Estimated by a model fitted to DFT

{"compound": "hexagonal GaN", "system": "Br_N-La_Ga complex", "method": "ML-estimated HSE06", "fixed-charge binding energy (q = 0) [eV]": 0.24}
{"compound": "α-quartz SiO2", "space_group": "P3221", "system": "strontium in place of one silicon atom beside carbon substituting for oxygen", "method": "ML-estimated HSE06", "binding energy evaluated at the conduction band's bottom [eV]": -2.41}
{"compound": "zincite (ZnO)", "system": "substitutional Si on the Zn sublattice beside Nb at a Zn site", "method": "ML-predicted HSE06", "Fermi-level-dependent binding energy at the conduction band's bottom [eV]": -0.92}
{"compound": "rutile SnO2", "system": "As on O's site next to S on O's site", "method": "surrogate HSE06", "binding energy for E_F pinned at the conduction band's bottom [eV]": 0.41}
{"compound": "rutile TiO2", "system": "Al on the Ti site paired with an Y_Ti substitution", "method": "ML-predicted HSE06", "neutral binding energy [eV]": 0.74}
{"compound": "3C-SiC", "system": "nearest-neighbor pair of a Cl_i interstitial and Ca at a C site", "method": "ML-predicted HSE06", "neutral complex dissociation energy [eV]": 2.61}
{"compound": "monoclinic HfO2", "system": "Li occupying one Hf site directly beside one O atom in an interstitial position", "method": "surrogate HSE06", "binding energy with pair and constituents neutral [eV]": 1.75}
{"compound": "diamond cubic Si", "space_group": "Fd-3m", "system": "Ge_Si-P_Si complex", "method": "surrogate HSE06", "defect-pair binding energy for Ge_Si(0) + P_Si(+1) → Ge_Si–P_Si(+1) [eV]": -0.01}